# Approximate values from a learned model (not calculations)

At the ML-r2SCAN+rVV10 level, Cu₃Au (111)/MoB₂ (101̄4) (remark: this method failed a lab check) shows a work of separation of 2.98 J/m².
At the ML-r2SCAN+rVV10 level, a-ZnO–Ga₂O₃–Al₂O₃–SiO₂ (55.6 mol% ZnO, 11.7 mol% Ga₂O₃, 11.7 mol% Al₂O₃, 21 mol% SiO₂) (remark: a learned potential made the glass) shows a density of 4.29 g/cm³.
At the ML-r2SCAN with HSE06 band edges level, interstitial O in La4LuSc2AlO12 in P-1 (remark: further charges may be stable) shows a transition level above valence band (+1/0) of 0.66 eV.
According to ML-r2SCAN, a neutral vacant nickel site in Ni₄Co₃ in No. 139 (in the nickel-rich limit) has a formation energy of 1.65 eV.
According to ML-r2SCAN, the (122) SnPbCd₂Rb₄ surface in No. 38 has an ionization energy of 2.19 eV.
At the ML-r2SCAN+rVV10 level, amorphous Hf54Na46 oxide (remark: a learned potential made the glass) shows a formation energy of -3.19 eV/atom.
At the ML-HSE06 level, Hf₄CsON₅ in No. 166 shows an estimated band gap of 2.74 eV.
According to ML-r2SCAN+rVV10, Hf₁₅Ge₂Te₇ in No. 164 has a plasma frequency of 2.17 eV.
According to ML-r2SCAN and r2SCAN+rVV10, FeTlSe₂ in No. 12 has a static dielectric constant of 23.2.
According to ML-HSE06 with spin–orbit coupling, the GaAs–InₓAl₁₋ₓP (x = 0.5625) heterointerface, pseudomorphic on InP(001) (remark: this method failed a lab check) has a hole barrier from the first layer into the second of 0.70 eV.
At the ML-r2SCAN level, GdCuAl4Ge2 in R-3m shows a plasma frequency of 3.38 eV.
At the ML-r2SCAN+rVV10 level, Sc3PSe3 in P21/m shows a bulk modulus of 62 GPa.